## Ca3TiIr2S3O18 (C222, #21)
ML-r2SCAN meta-GGA results
electron effective mass m*: 7.9 mₑ

## Cs4AgBiTe (R3m)
ML-HSE06 + spin-orbit coupling results
electron effective mass m*: 0.29 mₑ

## Al3V7O19 (aluminum vanadium oxide) (P-1, #2)
ML-r²SCAN+U results
electron effective mass m*: 6.1 mₑ

## SrCs2ZrF8 (Pmmm)
ML-r2SCAN meta-GGA results
electron effective mass m*: 9.2 mₑ

## Ba2Ag2NpS5 (barium silver neptunium sulfide) (C2/m, #12)
ML-r2SCAN meta-GGA results
electron effective mass m*: 7.8 mₑ

## C14H20BClFeOSn (P-1, #2)
ML-r²SCAN+rVV10 results
electron effective mass m*: 8.6 mₑ

## Ca4AsI5 (C2/m, #12)
ML-r²SCAN+rVV10 results
electron effective mass m*: 0.52 mₑ

## ZnCdGa2Cu2Se6 (Cm, #8)
ML-r²SCAN+rVV10 results
electron effective mass m*: 0.092 mₑ

## C13H13Zn (P21)
ML-r²SCAN+rVV10 results
electron effective mass m*: 4.4 mₑ

## C10H9AgF3N3O3S (P-1, #2)
ML-r²SCAN+rVV10 results
electron effective mass m*: 6.2 mₑ

## Ba3Sr2RuO6 (barium strontium ruthenium oxide) (C2/m, #12)
ML-r2SCAN meta-GGA results
electron effective mass m*: 1.01 mₑ

## Rb4Tm6Te3S8 (Immm, #71)
ML-r²SCAN+rVV10 results
electron effective mass m*: 0.53 mₑ